Mg2 Ni3 Zn1 [P$\bar{3}$m1] by ML-r2SCAN meta-GGA → cohesive energy 3.3 eV atom⁻¹
As2 Ca5 O10 [P$\bar{1}$], T = 300 K by ML-r2SCAN meta-GGA → C$_v$-weighted anharmonic phonon linewidth as % of frequency 3.4